Machine-learning estimates, not calculations

crystal, space group, case, method, remark, result
HfZrO4, Pc, "Be on Zr's site next to Fe on Hf's site, an ordered alloy", ML-estimated HSE, shallow levels aren't counted, E(4-/3-) - E_VBM 3.6 eV
cadmium(II) telluride, -, "diffusion of interstitial Pd, net charge 0", ML-r²SCAN, -, migration barrier 0.48 eV
hafnium(IV) silicate, I41/amd, Ni_Si-Zn_Hf associate, estimated HSE, -, "E_b (neutral defects, energy cost of separating the pair) 1.22 eV"
TiN, Fm-3m, "Ru migration by the vacancy mechanism, rock-salt, on N's site, paired with a vacancy of N", ML-predicted r²SCAN, -, migration barrier 3.79 eV
rutile titanium(IV) oxide, -, "diffusion of interstitial Fe, triply positive", ML-estimated HSE, -, migration barrier 1.18 eV
Al2O3, C2/m, "Na migration by the vacancy mechanism, θ-phase, on Al's site, paired with a vacancy of Al, charge -5", estimated r²SCAN, -, migration barrier 2.69 eV
WC-type tantalum(III) nitride, -, migration of the Re_N–V_N pair, surrogate r²SCAN, -, migration barrier 4.86 eV
orthorhombic disilicon dinitride oxide, -, "diffusion of interstitial Cu, singly negative", surrogate r²SCAN, -, migration barrier 0.44 eV
molybdenite (moly disulfide), P63/mmc, C_S-Y_Mo associate, estimated HSE, -, "E_b (C_S′ + Y_Mo′ -> (C_S–Y_Mo)′′, energy cost of separating the pair) 0.37 eV"
o-hafnium(IV) oxide, Pca21, Ag_Hf-Ta_Hf associate, ML-predicted HSE, shallow levels aren't counted, E(2-/1-) - E_VBM 1.7 eV
gallium(III) antimonide, -, "migration of the Ti_Ga–V_Ga pair, doubly negative", estimated r²SCAN, -, migration barrier 1.74 eV
SiO2, P3221, "vanadium migration by the interstitial mechanism, α-quartz, charge 0", estimated HSE, -, migration barrier 0.79 eV
elemental silicon, -, V_Si-N_i associate, ML-HSE, -, "E_b (Fermi energy at mid-gap, energy cost of separating the pair) 2.83 eV"
zinc-blende carborundum, -, P_Si-K_i associate, ML-estimated HSE, -, "E_b (Fermi energy at the valence band edge, energy cost of separating the pair) -0.51 eV"
indium gallium zinc oxide, P2/m, "N_O-Zn_Ga associate, an ordered alloy", surrogate HSE, shallow levels aren't counted, E(1-/3+) - E_VBM 1.61 eV
bixbyite diindium trioxide, -, As_In-Fe_i associate, ML-predicted HSE, -, "E_b (As_In× + Fe_i× -> (As_In–Fe_i)×, energy cost of separating the pair) 0.83 eV"
gallium mononitride, -, Cl_N-N_i associate, ML-predicted HSE, shallow levels aren't counted, E(1+/3+) - E_VBM 0.26 eV
monoclinic zirconium(IV) oxide, -, In_Zr-N_i associate, surrogate HSE, shallow levels aren't counted, E(1+/2+) - E_VBM 1.33 eV
alpha-tin(II) oxide, P4/nmm, Mo_Sn-N_O associate, ML-estimated HSE, -, "E_b (Mo_Sn•• + N_O′ -> (Mo_Sn–N_O)•, energy cost of separating the pair) 0.83 eV"
zinc monoxide, -, Ga_Zn-Sn_Zn associate, ML-estimated HSE, -, "E_b (neutral defects, energy cost of separating the pair) -0.05 eV"
rutile SnO2, P42/mnm, Si on O's site next to Ta on Sn's site, ML-HSE, shallow levels aren't counted, E(0/1+) - E_VBM 2.1 eV
beta-trisilicon tetranitride, -, Ca_Si-S_N associate, ML-HSE, shallow levels aren't counted, E(1-/0) - E_VBM 1.4 eV
rhombohedral yttrium oxide fluoride, -, "diffusion of interstitial Hf, net charge 0", ML-estimated HSE, -, migration barrier 1.68 eV
gallium monoarsenide, -, Sb_Ga-Cl_i associate, surrogate HSE, -, "E_b (Sb_Ga•• + Cl_i′ -> (Sb_Ga–Cl_i)•, energy cost of separating the pair) 0.78 eV"